Output of a DFT surrogate for known or invented materials (not calculations)

We ran ML-r2SCAN+rVV10 on amorphous Ga50Ge31Zn19 oxide (remark: a learned potential made the glass) and found that its energy of formation ΔEf is -1.84 eV atom⁻¹. We ran ML-r2SCAN+rVV10 on Sb0.41Ge0.38Te0.21 glass (remark: a learned potential made the glass) and found that its energy of formation ΔEf is 0.12 eV atom⁻¹. We ran ML-r2SCAN+rVV10 on amorphous Si13Ga38Ge23Te26 (remark: a learned potential made the glass) and found that its energy of formation ΔEf is -0.02 eV atom⁻¹. We ran ML-r2SCAN+rVV10 on amorphous C54B32N14 at 3.153 g/cm³ (remark: a learned potential made the glass) and found that its energy of formation ΔEf is 0.25 eV atom⁻¹. When strontium silicon oxynitride glass (Sr0.9Si0.1O0.31N0.527) is calculated with ML-r2SCAN+rVV10 (remark: a learned potential made the glass), the energy of formation ΔEf is -1.67 eV atom⁻¹. When amorphous Hf39Al37La24 oxide is calculated with ML-r2SCAN+rVV10 (remark: a learned potential made the glass), the energy of formation ΔEf is -3.59 eV atom⁻¹. We ran ML-r2SCAN+rVV10 on hafnium niobium oxynitride glass (Hf0.89Nb0.11O0.802N0.835) (remark: a learned potential made the glass) and found that its energy of formation ΔEf is -2.60 eV atom⁻¹. We ran ML-r2SCAN+rVV10 on amorphous Ta54Ti27Zr19 oxide (remark: a learned potential made the glass) and found that its energy of formation ΔEf is -3.21 eV atom⁻¹. When niobium oxynitride glass (NbON) is calculated with ML-r2SCAN+rVV10 (remark: a learned potential made the glass), the energy of formation ΔEf is -1.97 eV atom⁻¹. When Ta0.46Ti0.26Zr0.22W0.06O2.29 glass is calculated with ML-r2SCAN+rVV10 (remark: a learned potential made the glass), the energy of formation ΔEf is -3.17 eV atom⁻¹. When Se0.84Zn0.16 glass is calculated with ML-r2SCAN+rVV10 (remark: a learned potential made the glass), the energy of formation ΔEf is -0.11 eV atom⁻¹. When amorphous Sb20Ge17Se25Te38 is calculated with ML-r2SCAN+rVV10 (remark: a learned potential made the glass), the energy of formation ΔEf is -0.05 eV atom⁻¹.